Estimates, from a fitted model

Columns: ML-estimated thermal conductivity λ [W/(m K)]; ML-estimated enthalpy of formation [eV/at.]; ML-estimated rigidity modulus [GPa]; ML-estimated elastic modulus E [GPa]; ML-estimated Debye temperature [K]
Fe0.297Ni0.033VSe2 | 2.2 -0.79 34.7 88 260
Ag0.97Na0.03Br | 0.65 -0.54 8.8 23.5 150
Yb0.019Gd0.001MgSiN2O0.03 (Pna21, orthorhombic) | 19 -1.42 108 272 870
CuCo0.57Sn1.43S4 | 1.0 -0.54 29.9 78 290
Zn0.63Cd0.37Te | 2.5 -0.55 19.1 52 190
SrSO3 (strontium sulfite) (P21/m, monoclinic) | 1.9 -2.44 28.3 71 350
Ru2Sr5Cl2O9 | 2.7 -2.44 31.7 81 310
Ba0.27Sr0.73SnO3 | 3.2 -2.60 94 228 520